ML-r2SCAN+rVV10 gives a-ZrO$_2$–CaO (88 mol% ZrO$_2$, 12 mol% CaO) (remark: a learned potential made the glass) a density (d) of 5.21 g/cm3.